Sc5GaS5 [C2/m] | ML-DFT-r2SCAN | predicted energy band gap 0.00 eV
YBO3 [R-3c] | ML-DFT-r2SCAN | predicted energy band gap 5.80 eV